Estimates, from a fitted model

# ML-estimated band-gap energy [eV]; ML-estimated thermal conductivity [W/(m K)]; ML-estimated characteristic Debye temperature [K]; ML-estimated static relative permittivity
InNaCs₂Br₆: 3.5 0.57 150 7.5
Fe₂Na₆Si₆B₄O₂₃: 3.7 2.5 580 7.3
Ga₂BP₃O₁₂: 7.0 3.3 480 5.5
Pr₂NBr₃: 3.2 1.2 190 12.3
Ca3Bi2TeO9: 2.9 1.2 370 24.2
Al₂MgB₂S₇: 3.8 2.4 410 8.2
rhombohedral Bi₂Te₁.₈S₀.₂Se (R-3m): 0.29 0.76 170 89
Si₀.₃₁Ge₀.₆₉O₂: 5.9 9 440 6.1